Estimates from a network trained on simulations for known or invented materials:

When BaZrPtSe3O12 (P312) (at 300 K) is calculated with ML-r²SCAN, the isotopically pure lattice thermal conductivity is 1.1 W/(m K). When TaTc on amorphous ZrO2 is calculated with ML-r²SCAN (remark: a learned potential made the glass), the unrelaxed work of separation is 3.3 J/m². We ran ML-r²SCAN on the (10-14) surface of Cu3Ni3Se8 (R-3m) and found that its surface energy is 0.5 J/m2. We ran ML-r²SCAN on CaZn14Ga (Amm2) and found that its formation energy is 0.0 eV/atom.